Learned estimates of DFT results for materials that may not exist (not first-principles results).

When the point defect V_N^{0} in La3Hf4N3 [R3, #146] (nitrogen chemical potential at its upper limit) is calculated with ML-r2SCAN, the defect formation energy is 4.03 eV.